single-layer PtTe2 in contact with Ni(111) was studied in ML-r2SCAN+rVV10, where its unrelaxed W_sep equals 1.68 J/m^2. Within ML-r2SCAN+rVV10, RaBiO5I (Aem2) is found to have a shear elastic modulus of 25.2 GPa.